At the ML-RPBE level, a (0 0 1)-oriented surface of orthorhombic ZnAu5Ir6 [Immm] shows a ΔE_OH* (RPBE) of 1.10 eV.